{"compound": "amorphous Y0.5Si0.5O1.5N0.17 on GaAs", "method": "ML-r2SCAN with hybrid band edges", "remark": "a learned potential made the glass; this method failed a lab check", "ΔEc (Y0.5Si0.5O1.5N0.17 minus GaAs) [eV]": 2.57}
{"compound": "tetragonal titanium disilicide", "space_group": "I4_1/amd, No. 141", "system": "(105) surface", "method": "ML-RPBE", "S adsorption energy (RPBE) [eV]": -1.69}
{"compound": "TiCu5Zn4", "space_group": "P4/mmm", "system": "(100) surface", "method": "ML-DFT (r2SCAN)", "surface energy γ [J m⁻²]": 1.75}
{"compound": "tetragonal Pb8Ca", "space_group": "I4/mmm, No. 139", "method": "ML-DFT (r2SCAN)", "formation energy from the elements [eV per atom]": -0.12}
{"compound": "RbVAg2O4", "space_group": "Fdd2", "system": "(010) surface", "method": "ML-DFT (r2SCAN)", "ionisation energy [eV]": 5.21}
{"compound": "amorphous SiO2/HfO2 stack with an oxide layer whose cations are 50% molybdenum and 50% calcium", "method": "ML-DFT (r2SCAN)", "remark": "a learned potential made the glass; this method failed a lab check; the HfO2 is largely crystalline", "threshold voltage shift ΔVth [V]": -0.521}
{"compound": "monoclinic Ti3Ta4HfBa3O21", "space_group": "C2/c, No. 15", "method": "ML-hybrid DFT (HSE06)", "estimated energy band gap [eV]": 4.27}
{"compound": "tetragonal ordered BeSn0.5Si0.5As2", "space_group": "I-4, No. 82", "system": "phosphorus incorporated on the silicon sublattice (PSi)", "method": "ML-r2SCAN with HSE06 band edges", "remark": "further charges may be stable", "trap level Et − Ev (+/0) [eV]": 1.08}
{"compound": "trigonal Sn2PtMg", "space_group": "P-3m1, No. 164", "method": "ML-DFT (r2SCAN)", "estimated energy band gap [eV]": 0.00}
{"compound": "tetragonal Ru4MnHf5", "space_group": "P4/mmm, No. 123", "method": "ML-DFT (r2SCAN)", "elastic shear modulus [GPa]": 107}
{"compound": "TiN(001) on ZrC(001) (rock salt structure)", "method": "ML-r2SCAN+rVV10", "remark": "this method failed a lab check", "W_sep [J m⁻²]": 1.36}
{"compound": "tetragonal In2TeS4", "space_group": "I4/m, No. 87", "system": "at 300 K", "method": "ML-DFT (r2SCAN)", "lattice thermal conductivity κl in the absence of isotopic disorder [W/(m K)]": 4.0}
{"compound": "tetragonal Mg6Sr5Ba", "space_group": "P4/nmm, No. 129", "method": "ML-DFT (r2SCAN)", "plasma energy [eV]": 3.67}
{"compound": "hexagonal AlFeSm3S7", "space_group": "P6_3, No. 173", "system": "(10-10) surface", "method": "ML-DFT (r2SCAN)", "remark": "4f levels left out", "ionisation energy [eV]": 4.86}
{"compound": "P6_3/mmc Mg(0001) covered by Fm-3m TiC(100)", "method": "ML-r2SCAN+rVV10", "remark": "this method failed a lab check", "W_sep [J m⁻²]": 1.71}
{"compound": "amorphous Al–O–N (45.6 at.% Al, 26.7 at.% O and 27.8 at.% N)", "method": "ML-DFT (r2SCAN)", "remark": "a learned potential made the glass", "static dielectric constant": 9.5}
{"compound": "Na2ZnSn5", "space_group": "C2", "method": "ML-hybrid DFT (HSE06)", "ε∞": 20.7}
{"compound": "Sr3Ca9Pd2Rh4", "space_group": "R3m", "method": "ML-DFT (r2SCAN)", "estimated energy band gap [eV]": 0.00}
{"compound": "La2O(SeO3)2", "space_group": "Pba2", "system": "interstitial La", "method": "ML-hybrid DFT (HSE06)", "remark": "further charges may be stable", "trap level Et − Ev (+/0) [eV]": 3.10}
{"compound": "tetragonal MnSr2BaO5", "space_group": "I4/mcm, No. 140", "system": "(101) surface, from the bulk band edges", "method": "ML-hybrid DFT (HSE06)", "ionisation energy [eV]": 5.24}
{"compound": "tetragonal Be7ZnTe8", "space_group": "P-4m2, No. 115", "system": "temperature: 300", "method": "ML-DFT (r2SCAN)", "lattice contribution to the thermal conductivity at room temperature (directional average, single isotope per element, r2SCAN + BTE) [W/(m K)]": 33}
{"compound": "VH2P3O10·2H2O", "space_group": "P2/c", "method": "ML-r2SCAN+U+rVV10 and HSE06", "ε∞": 2.46}
{"compound": "C6H9AsO6", "space_group": "R3c", "method": "ML-DFT (r2SCAN)", "optical dielectric constant calculated with r2SCAN": 2.48}
{"compound": "junction between InAs and InAlP (In content 87.5%), strained to GaAs0.25Sb0.75 (110)", "method": "ML-HSE06 with spin–orbit coupling", "remark": "this method failed a lab check", "valence-band edge of InAs above that of In0.875Al0.125P [eV]": 0.48}
{"compound": "Pnma PrScO3(001) on P63/mmc WS2(0001)", "method": "ML-r2SCAN+rVV10 with HSE06 band edges", "remark": "4f levels left out", "valence-band edge of PrScO3 above that of WS2 [eV]": -1.12}
{"compound": "Zn8TaY7Sb16", "space_group": "I-4", "system": "(100) surface", "method": "ML-DFT (r2SCAN)", "surface energy γ [J m⁻²]": 0.61}
{"compound": "face-centered cubic rhodium", "system": "dilute Mo dopant", "method": "ML-DFT (r2SCAN)", "ΔH_sol (elemental solute reference) [eV]": -1.04}
{"compound": "YB2 contact to BP(110)", "method": "ML-DFT (r2SCAN)", "interfacial energy per unit area (γ_int) [J m⁻²]": 1.53}
{"compound": "amorphous AgSbTe (atomic ratio Ag:Sb:Te = 8:87:5)", "method": "ML-r2SCAN with HSE06's shift", "remark": "a learned potential made the glass; this method failed a lab check", "estimated Tauc gap energy ET [eV]": 0.27}
{"compound": "amorphous Si–Al–Ti–O–N (19.7 at.% Si, 16.9 at.% Al, 2.8 at.% Ti, 41.2 at.% O and 19.4 at.% N)", "method": "an ML model of a learned potential", "density [g/cm³]": 2.81}
{"compound": "tetragonal BaGeP2", "space_group": "P4_12_12, No. 92", "system": "P_i diffusion, path: the easiest", "method": "ML-r2SCAN+rVV10 on a learned potential's paths", "migration barrier [eV]": 0.58}
{"compound": "monoclinic V3Au2CuO12", "space_group": "C2/c, No. 15", "method": "ML-DFT (r2SCAN)", "static dielectric constant": 9.1}